Machine-learning estimates, not calculations

A Na_Al substitution beside chlorine replacing an oxygen atom in alpha-Al2O3 (R-3c) was studied in ML-HSE06, where its binding energy in the neutral charge state equals 8.37 eV. A nearest-neighbor pair of Pt substituting for C and Cd substituting for C in 3C-SiC (F-43m) was studied in ML-HSE06, where its binding energy (positive if they attract) (Cd_C(-2) + Pt_C(0) → Cd_C–Pt_C(-2)) equals 0.85 eV. Within ML-predicted HSE06, Br on N's site next to C on Ga's site in wurtzite GaN (P63mc) is found to have a binding energy, neutral complex from neutral partners of 2.04 eV. La on Be's site next to Si on O's site in wurtzite BeO was studied in ML-estimated HSE06, where its fixed-charge binding energy for La_Be(+1) + Si_O(-1) → La_Be–Si_O(0) equals 2.31 eV. Within surrogate HSE06, a nearest-neighbor pair of a Ga interstitial and a Ti atom occupying a Ga site in monoclinic Ga2O3 is found to have a stabilization energy of the pair in Ti_Ga(0) + Ga_i(+1) → Ti_Ga–Ga_i(+1) of 0.29 eV. A complex of the In monovacancy and a single Ga atom replacing P at nearest-neighbour separation in zinc-blende InP (F-43m) was studied in ML-estimated HSE06, where its E_B (neutral) equals 2.6 eV. Within ML-HSE06, W on Zr's site next to interstitial F in monoclinic ZrO2 is found to have a E_B (neutral) of 2.6 eV. Within ML-HSE06, a single Ti atom replacing Y immediately neighbouring Cu at a site normally held by Y in bixbyite Y2O3 is found to have a charge-conserving binding energy for Cu_Y(-1) + Ti_Y(+1) → Cu_Y–Ti_Y(0) of 0.76 eV. The nearest-neighbour pair of one S atom in place of a host N atom and one W atom in place of a host Al atom in wurtzite AlN was studied in surrogate HSE06, where its binding energy of the +2 complex equals -0.23 eV. A nearest-neighbor pair of zirconium in place of one indium atom and an Ag_In substitution in bixbyite In2O3 was studied in surrogate HSE06, where its binding energy (positive if they attract) (Ag_In(-2) + Zr_In(+1) → Ag_In–Zr_In(-1)) equals 0.96 eV. The O interstitial paired with one Zn atom in place of a host Zr atom at nearest-neighbour distance in Hf0.5Zr0.5O2 in hafnia's polar orthorhombic form, with Hf and Zr in alternate (001) planes was studied in ML-predicted HSE06, where its complex binding energy for total charge +2 equals 1.41 eV. The As_Si-Mn_Si pair in c-Si was studied in ML-HSE06, where its binding energy (positive if they attract) (between neutral defects) equals 1.02 eV. Within surrogate HSE06, the Re_La-V_Al complex in rhombohedral LaAlO3 (R-3c) is found to have a binding energy (positive if they attract) (between neutral defects) of 6.57 eV. La substituting for Hf paired with the O vacancy in HfSiO4 (I41/amd) was studied in ML-predicted HSE06, where its defect-pair binding energy for La_Hf(0) + v_O(+2) → La_Hf–v_O(+2) equals 0.8 eV. The Ca-on-Hf substitution immediately neighbouring Be substituting for Hf in monoclinic HfO2 was studied in ML-HSE06, where its Fermi-level-dependent binding energy at the host's own trapped hole's level equals 1.4 eV. Within ML-HSE06, S at a site normally held by O paired with P on the Si sublattice at nearest-neighbour distance in orthorhombic Si2N2O is found to have a neutral binding energy of 1.09 eV. Within ML-predicted HSE06, Sr substituting for O next to Ta at a site normally held by Ti in tetragonal SrTiO3 (I4/mcm) is found to have a binding energy (positive if they attract) (Sr_O(+6) + Ta_Ti(+1) → Sr_O–Ta_Ti(+7)) of -0.11 eV. Within surrogate HSE06, N in place of one O atom next to substitutional Na on the In sublattice in InGaZnO4 (P2/m) (an ordered alloy) is found to have a binding energy of the complex formed via N_O(0) + Na_In(-2) → N_O–Na_In(-2) of -0.1 eV. Within ML-HSE06, the nearest-neighbour configuration of one C atom in place of a host Zn atom and the F-on-O substitution in wurtzite ZnO (P63mc) is found to have a neutral-state association energy of 0.95 eV. Within ML-estimated HSE06, substitutional C on the Sn sublattice next to substitutional Si on the Sn sublattice in tetragonal rutile SnO2 is found to have a binding energy evaluated at the conduction band's bottom of 0.66 eV. Within ML-predicted HSE06, a single Cu interstitial in the first coordination shell of substitutional Y on the Mg site in MgO (Fm-3m) is found to have a binding energy associated with Y_Mg(+1) + Cu_i(+2) → Y_Mg–Cu_i(+3) of -0.87 eV. The Hf_Si-Fe_i complex in α-quartz SiO2 was studied in surrogate HSE06, where its binding energy (positive if they attract) (Fermi level at the conduction band's bottom) equals 0.85 eV. The Si_Ge-Na_i complex in germanium was studied in ML-estimated HSE06, where its binding energy of the +1 complex equals -0.01 eV. The nearest-neighbour pair of one Ag atom in place of a host Ge atom and the N_O substitutional defect in quartz-type GeO2 was studied in ML-estimated HSE06, where its defect-pair binding energy for Ag_Ge(0) + N_O(0) → Ag_Ge–N_O(0) equals 2.92 eV. F at a site normally held by S directly beside the Ca_Mo substitutional defect in bulk 2H-MoS2 was studied in ML-estimated HSE06, where its binding energy of the complex formed via Ca_Mo(-1) + F_S(+1) → Ca_Mo–F_S(0) equals 1.94 eV. Within surrogate HSE06, Y occupying one Zn site immediately neighbouring Ti on the Zn sublattice in zinc-blende ZnTe is found to have a binding energy (positive if they attract) (Fermi level at the conduction band's bottom) of 0.23 eV. The W-on-B substitution next to Zn on the B sublattice in c-BAs was studied in estimated HSE06, where its neutral binding energy equals 1.89 eV. A Ge_Ga substitution beside fluorine substituting for phosphorus in zinc-blende GaP (F-43m) was studied in estimated HSE06, where its binding energy for F_P(+2) + Ge_Ga(+1) → F_P–Ge_Ga(+3) equals -0.78 eV. Within surrogate HSE06, the Mg_Ga-Be_i complex in zinc-blende GaAs is found to have a charge-conserving binding energy for Mg_Ga(-1) + Be_i(+2) → Mg_Ga–Be_i(+1) of 0.9 eV. A complex of Mg at a site normally held by Si and substitutional Nb on the Si site at nearest-neighbour separation in β-Si3N4 (P63/m) was studied in estimated HSE06, where its complex binding energy, Mg_Si(-2) + Nb_Si(-1) → Mg_Si–Nb_Si(-3) equals -0.85 eV. Si on C's site next to Te on C's site in diamond (C) was studied in ML-estimated HSE06, where its energy lowering upon pairing, Si_C(0) + Te_C(+2) → Si_C–Te_C(+2) equals -1.25 eV. The nearest-neighbour configuration of the Zn_La substitutional defect and the Ga_La substitutional defect in hexagonal La2O3 (P-3m1) was studied in ML-estimated HSE06, where its fixed-charge binding energy (q = -5) equals -0.19 eV.